A fitted model's guesses for real and hypothetical materials

[ML-DFT (r2SCAN)] WAgCr2K3O11 (P-3m1): direction-averaged coefficient of linear thermal expansion (CLTE) at 300 K = 21.3 ×10⁻⁶ K⁻¹
[ML-DFT (r2SCAN)] SrSe2 (P4/nmm): plasma frequency = 4.62 eV